melt-quenched amorphous Co84Nb16 by ML-r²SCAN (remark: a learned potential made the glass) -> density 8.9 g/cc
amorphous Ca4S75Te21 by ML-r2SCAN+rVV10 (remark: a learned potential made the glass) -> density 3.1 g/cc
glassy Sc66Sb17S17 by ML-r2SCAN+rVV10 (remark: a learned potential made the glass) -> density 3.9 g/cc
glassy Ti19Te41Se40 by ML-r2SCAN+rVV10 (remark: a learned potential made the glass) -> density 5.0 g/cc
amorphous Zr79W19P2 by ML-r²SCAN (remark: a learned potential made the glass) -> density 8.3 g/cc
glassy 21.4Al2O3·37.7GeO2·36.5SiO2·4.4P2O5 by ML-r2SCAN+rVV10 (remark: a learned potential made the glass) -> density 2.9 g/cc
glassy 67.4SnO2·15.8ZnO·11.6GeO2·5.3In2O3 by ML-r2SCAN+rVV10 (remark: a learned potential made the glass) -> density 6.3 g/cc
amorphous Al74Si16B10 oxynitride with 11% N by ML-r2SCAN+rVV10 (remark: a learned potential made the glass) -> density 2.9 g/cc
amorphous Fe55B30Hf15 by ML-r²SCAN (remark: a learned potential made the glass) -> density 9.0 g/cc
glassy 44.3TiO2·13.6La2O3·23.9HfO2·18.2SrO by ML-r2SCAN+rVV10 (remark: a learned potential made the glass) -> density 5.8 g/cc
glassy 61.3ZnO·15.6Ta2O5·23.1SnO2 by ML-r2SCAN+rVV10 (remark: a learned potential made the glass) -> density 6.8 g/cc
amorphous P69Mg31 oxide by ML-r2SCAN+rVV10 (remark: a learned potential made the glass) -> density 2.6 g/cc
glassy Si0.77Al0.23O1.565N0.213 by ML-r2SCAN+rVV10 (remark: a learned potential made the glass) -> density 2.5 g/cc
glassy Si23Te36Se41 by ML-r2SCAN+rVV10 (remark: a learned potential made the glass) -> density 4.1 g/cc
amorphous Hf38Si26La21Al15 oxide by ML-r2SCAN+rVV10 (remark: a learned potential made the glass) -> density 6.1 g/cc
glassy 41.1TiO2·14.3Al2O3·25.1HfO2·19.4ZrO2 by ML-r2SCAN+rVV10 (remark: a learned potential made the glass) -> density 5.5 g/cc
glassy 41.6SiO2·18.2B2O3·28.6GeO2·11.7Al2O3 by ML-r2SCAN+rVV10 (remark: a learned potential made the glass) -> density 2.6 g/cc
glassy Ga14Ge21Te45Se20 by ML-r2SCAN+rVV10 (remark: a learned potential made the glass) -> density 5.2 g/cc
melt-quenched amorphous Fe54Co17B29 by ML-r²SCAN (remark: a learned potential made the glass) -> density 7.4 g/cc
glassy Ge21Si48Se31 by ML-r2SCAN+rVV10 (remark: a learned potential made the glass) -> density 3.7 g/cc
amorphous As32Sb12Al47Se9 by ML-r2SCAN+rVV10 (remark: a learned potential made the glass) -> density 4.4 g/cc
glassy As4P9Te67S20 by ML-r2SCAN+rVV10 (remark: a learned potential made the glass) -> density 4.9 g/cc
glassy Y43Si30Se27 by ML-r2SCAN+rVV10 (remark: a learned potential made the glass) -> density 4.7 g/cc
glassy Ga23Sb29P23S25 by ML-r2SCAN+rVV10 (remark: a learned potential made the glass) -> density 4.5 g/cc
amorphous Si54Y32Al14 oxide by ML-r2SCAN+rVV10 (remark: a learned potential made the glass) -> density 3.4 g/cc
amorphous Zn55In31Si14 oxide by ML-r2SCAN+rVV10 (remark: a learned potential made the glass) -> density 5.6 g/cc
glassy 33.1Al2O3·32.2B2O3·26.4SiO2·8.3TiO2 by ML-r2SCAN+rVV10 (remark: a learned potential made the glass) -> density 2.5 g/cc
glassy 46.5HfO2·14.5Ta2O5·27.7TiO2·11.3Al2O3 by ML-r2SCAN+rVV10 (remark: a learned potential made the glass) -> density 7.0 g/cc
amorphous Mg40Ga12Te28Se20 by ML-r2SCAN+rVV10 (remark: a learned potential made the glass) -> density 4.3 g/cc
glassy 76.3HfO2·7.5B2O3·16.1SrO by ML-r2SCAN+rVV10 (remark: a learned potential made the glass) -> density 7.8 g/cc
glassy Ge22As8Se44S26 by ML-r2SCAN+rVV10 (remark: a learned potential made the glass) -> density 3.6 g/cc
glassy 72.6HfO2·25.5Nb2O5·1.9La2O3 by ML-r2SCAN+rVV10 (remark: a learned potential made the glass) -> density 7.1 g/cc